Values estimated by a neural network for materials that may not exist

When Lu9VCo3W5 (space group R3m) is calculated with ML-r2SCAN meta-GGA, the longitudinal sound velocity v_L is 3.59 km s⁻¹. When Rb2PdN2 (space group P-3m1) is calculated with ML-r2SCAN meta-GGA, the longitudinal sound velocity v_L is 3.50 km s⁻¹. We ran ML-r2SCAN meta-GGA on Ca10La15Al2Zn12Sn3 (space group P4/mmm) and found that its longitudinal sound velocity v_L is 3.79 km s⁻¹. When Y4ZrSnO10 (space group C2221) is calculated with ML-r2SCAN meta-GGA, the longitudinal sound velocity v_L is 6.79 km s⁻¹.